Estimates, from a fitted model

Co2CdO4? ML-estimated thermal conductivity λ is 8.4 W/(m K).
The material of interest, Nd3SBr7, has an ML-estimated formation enthalpy per atom of -2.26 eV/atom.